Calculated results with some random noise added

approximate HSE06 gives one Al atom in place of a host Ga atom and one H atom in an interstitial position on neighbouring sites in InGaZnO4 (space group P2/m) (an ordered alloy) a binding energy with the Fermi level at the valence band's top of -0.01 eV. approximate HSE06 predicts that substitutional Be on the Ga site as a nearest neighbour of the Zn_Ga substitutional defect in wurtzite GaN has a binding energy, neutral complex from neutral partners of -0.36 eV. approximate HSE06 predicts that an oxygen atom at an interstitial site beside interstitial hydrogen in β-Si3N4 has a complex binding energy, H_i(+1) + O_i(0) → H_i–O_i(+1) of 0.78 eV. approximate HSE06 predicts that the 1NN complex of the Hf_In substitutional defect with the O interstitial in bixbyite In2O3 has a defect-pair binding energy for Hf_In(+1) + O_i(0) → Hf_In–O_i(+1) of 0.62 eV.